* amorphous tin silicon aluminum oxide (Si/(Sn+Si+Al) = 0.18, Al/(Sn+Si+Al) = 0.13): ML-r2SCAN+rVV10 (remark: a learned potential made the glass) formation energy relative to the pure elements -2.09 eV per atom
* Sr3Au4Ga4 (I-43m): ML-r²SCAN bulk resistivity at room temperature 68 micro-ohm cm
* LuMnF7 (P21/m): ML-r2SCAN+U effective hole mass 15.4 m_e
* (4 2 -3)-oriented YTmO₃ surface (No. 5), from the bulk band edges: ML-r2SCAN+U (remark: 4f levels left out) ionization energy 5.75 eV
* (0 8 1)-oriented ZnMg₅Y₆ surface (No. 65): ML-r²SCAN WF 3.42 eV
* K2Cu2GeS4 (P2/c): ML-HSE high-frequency dielectric constant 4.62
* Ir₃Ag–a-ZrO₂ interface: ML-r²SCAN (remark: a learned potential made the glass; this method failed a lab check) metal gate effective work function 4.41 eV
* GaAlSe3 (Cmc21), Se migration by the vacancy mechanism, charge: 2, path: the easiest: ML-r2SCAN on a learned potential's paths migration barrier 1.30 eV
* C14H15ClN2OPd (P-1): ML-HSE estimated energy gap 3.67 eV
* Pd₂₃Fe₃₀ (No. 148): ML-HSE estimated energy gap 0.00 eV
* (4 0 -1)-oriented Bi₅RbS₈ surface (No. 12): ML-r²SCAN surface energy 0.24 J m⁻²
* Hf₈C₃N (No. 166): ML-r²SCAN bulk modulus B 159 GPa
* Ag2GaTcO6 (P21/c), (001) surface: ML-r²SCAN ionization energy 5.98 eV
* amorphous Ge29As27Sb5Se39: ML-r2SCAN+rVV10 (remark: a learned potential made the glass) formation energy relative to the pure elements -0.06 eV per atom
* MnFe4W3O16 (C2), (110) surface: ML-r2SCAN+U ionization energy 6.59 eV
* Zn₃MgSe₄ (No. 31): ML-r2SCAN+rVV10 modulus of elasticity in shear 24.5 GPa
* Na6CoBr8 (R-3m): ML-r2SCAN+U+rVV10 electron effective mass 34 m_e
* Zn₇Hg₅S₁₂ (No. 4): ML-r2SCANh (remark: without LO-TO splitting) maximum zone-center phonon frequency (no LO-TO splitting) 341 cm^-1
* monolayer PtSe2 on Cd(10-10): ML-r2SCAN+rVV10 with HSE06 band edges (remark: this method failed a lab check) n-SBH 0.68 eV
* F-43m AgI (100) with an I4₁/a SrZnF₄ (001) overlayer: ML-r2SCAN+rVV10 (remark: this method failed a lab check) work of separation W_sep 0.32 J m⁻²
* KCu3Te2 (P-3m1), (01-11) surface: ML-r²SCAN ionization energy 4.24 eV
* Pt₇Cr₃ (No. 139): ML-r²SCAN formation energy per atom -0.36 eV per atom
* LiZrPtIn (F-43m), (111) surface: ML-r2SCAN+rVV10 ionization energy 3.47 eV
* yttrium arsenate (YAsO₄) (No. 141), temperature: 300: ML-r²SCAN κ_L (avg., isotopically pure, 300 K, r2SCAN-BTE) 13.2 W/m-K